Estimates, from a fitted model

Columns: ML-estimated ionization energy [eV]; ML-estimated mean atomic volume [Å^3]
Pt0.7W0.3O2 [Fd-3m]: 6.3 11.29
Pr₄MgO₇: 5.8 14.06
germanous oxide: 5.7 15.04
CsBr0.85H0.15: 5.9 40.7
LiDy₄SbTe₂O₆: 5.0 17.77
K3InSb2: 3.1 37.7
K6In4Hg3As6P2: 4.0 29.0
Sr₃Tb₄O₉: 5.8 15.79
Zn₁.₈₂Sn₀.₁₈N₂: 5.5 11.66
Cd1.37Sn0.63N2 [P63mc]: 5.3 14.86